Surrogate-model predictions

wurtzite ZnO (P63mc), P on O's site next to interstitial Cu
functional: ML-predicted HSE06
pair binding energy (P_{O}^{+} + Cu_{i}^{+} → (P_{O}-Cu_{i})^{2+}, isolated defects minus complex): 0.4 eV

alpha-germanium, defect pair of a substitutional Zn atom and O at an interstitial site
functional: ML-estimated HSE06
remark: shallow levels aren't counted
charge-state transition level (0/-) referenced to the VBM: 0.08 eV

aluminum arsenide (AlAs) (F-43m), migration of the P interstitial, zinc-blende, q=-1
functional: estimated r²SCAN
migration barrier: 0.9 eV

Pt (Fm-3m), Br migration by the vacancy mechanism, fcc, on Pt's site, paired with a vacancy of Pt
functional: ML-estimated r²SCAN
migration barrier: 0.98 eV